Crystal; Space group; Case; Theory; Remark; Result
Ba2YSc4O8; No. 12; -; ML-r²SCAN; -; G-modulus 72 GPa
(0001)-oriented Sc2VCu12Rh3 surface; No. 147; -; ML-r²SCAN; -; γ_surf 1.62 J/m2
La2Ag2O2TeSe; No. 99; nitrogen replacing selenium; ML-r2SCAN with HSE06 band edges; further charges may be stable; E(0/-) - E_VBM 0.53 eV
cadmium in gold at 500 K; -; -; ML-r²SCAN; -; grain boundary segregation free energy -0.24 eV
Al2Sn2O7; No. 15; silicon replacing aluminum, at the allowed chemical potentials that minimize its formation energy; ML-r2SCAN with HSE06 band edges; further charges may be stable; defect formation energy at mid-gap -0.61 eV
Si1−xGex (x = 0.53125)/Si1−xGex (x = 0.78125) heterojunction, strained to Si0.25Ge0.75 (001); -; -; ML-HSE06+SOC; this method failed a lab check; band offset CBM(second layer) − CBM(first layer) 0.26 eV
TiSb2(101) (I4/mcm)/CoGa(111) (Pm-3m); -; -; ML-r2SCAN+rVV10; this method failed a lab check; work of separation 3.05 J/m2
(210)-oriented Ba2Pb surface; No. 62; -; ML-RPBE; -; ΔE_H (RPBE) -0.18 eV
Y5Tm5Tl6O24; No. 14; neutral oxygen vacancy, O-rich chemical potentials; ML-r²SCAN; -; E_f 1.91 eV
R-3m Bi2Te3(0001) on P63mc InN(10-10); -; -; ML-r2SCAN+rVV10; this method failed a lab check; work of separation 0.64 J/m2
Hf6CuSiBi3P5; No. 123; -; ML-r²SCAN; -; electron-phonon resistivity at 300 K 24.2 micro-ohm cm
iron in iridium at 550 K; -; -; ML-r²SCAN; -; grain boundary segregation free energy -0.16 eV
Ru2B3 contact to InP(110); -; -; ML-r²SCAN; -; interfacial energy γ 1.17 J/m2
SnAgF4; No. 140; -; ML-r²SCAN; without LO-TO splitting; highest-frequency Γ mode without LO–TO splitting 474 cm-1
Mg2V5TcAsO18; No. 8; -; ML-r2SCAN+U; -; formation energy -2.26 eV per atom
Sr3CsMg4; No. 123; -; ML-r²SCAN; -; plasma energy ħω_p 3.75 eV